Machine-learning estimates, not calculations

compound  system  functional  result
SiC  Bi_Si bound to a nearest-neighbour Si vacancy in the -1 charge state, 4H  estimated r2SCAN  activation energy for migration 4.33 eV
HfO2  Si in interstitial configuration with charge 0, monoclinic  surrogate r2SCAN  migration energy 2.3 eV